compound  method  remark  electron barrier height [eV]
TiGa3 contact to AlN(0001)  ML-r2SCAN with HSE06 band edges  this method failed a lab check  2.7
HfRh3 contact to ZnSe(001)  ML-r2SCAN with HSE06 band edges  this method failed a lab check  1.0
Re2P contact to Si(110)  ML-r2SCAN with HSE06 band edges  this method failed a lab check  0.5
Cu2Sb contact to 3C-SiC(100)  ML-r2SCAN with HSE06 band edges  this method failed a lab check  0.4
RhBi2 contact to InGaAs2(001)  ML-r2SCAN with HSE06 band edges  this method failed a lab check  0.0
NbIr3 contact to AlGaN2(0001)  ML-r2SCAN with HSE06 band edges  this method failed a lab check  2.4
HfW2 contact to AlN(000-1)  ML-r2SCAN with HSE06 band edges  this method failed a lab check  1.2
CoAl on diamond(001)  ML-r2SCAN with HSE06 band edges  this method failed a lab check  4.3
VRh contact to CdZnTe2(110)  ML-r2SCAN with HSE06 band edges  this method failed a lab check  0.5
La3Sn7 contact to AlGaN2(0001)  ML-r2SCAN with HSE06 band edges  this method failed a lab check  1.5
BePd contact to Ge(100)  ML-r2SCAN with HSE06 band edges  this method failed a lab check  0.6
Sr5Si3 contact to AlAs(001)  ML-r2SCAN with HSE06 band edges  this method failed a lab check  0.8
Ta2Si contact to GaAs(110)  ML-r2SCAN with HSE06 band edges  this method failed a lab check  0.5
VRh contact to AlN(0001)  ML-r2SCAN with HSE06 band edges  this method failed a lab check  3.0
YPt2 contact to Si(100)  ML-r2SCAN with HSE06 band edges  this method failed a lab check  0.5
Zr3Ir on Si(001), with segregated W  ML-r2SCAN with HSE06 band edges  this method failed a lab check  0.2